Estimates, from a fitted model

Columns: ML-estimated temperature of fusion [kelvins]; ML-estimated volume per atom [Å³]
Bi2 O1 Rh3 Se1 | 1213, 18.38
B1 K2 S4 Tb1 | 1243, 24.5
B9 Ru8 Sm26 (P4/mbm, no. 127) | 1207, 23.1
Cl2 O9 Sb4 Sn1 | 1113, 15.96
C3 Pt7 | 1405, 13.07
Br2 Cl9 Eu4 | 920, 25.5
Br1 Tb1 Te1 | 1477, 33.8
CsRb(TaSe4)2 | 1011, 31.0
Hf2Tl | 1980, 21.9
I2O7 | 465, 14.39
Al1 N3 Sr3 | 1561, 18.35
thallium(III) selenide | 645, 28.1
Cl3OAs | 288, 24.6
Lu4 O18 Ti3 Zn6 | 1845, 11.56
F3 Pb1 Rb1 | 893, 20.8
AuI3 | 504, 37.5
Dy26Zn9Ru8 | 1182, 23.9
Ca3Gd2Cl12 | 914, 25.8
CsSe2Ta | 1600, 26.1
sulfur tetrachloride | 254, 28.2
Cu2 O7 S1 Sr2 Tl1 | 1299, 14.63
Co2 Ga6 In1 | 952, 16.80
Sn1 Ti3 (Pm-3m, no. 221) | 1770, 18.02
YGe2 | 1400, 20.6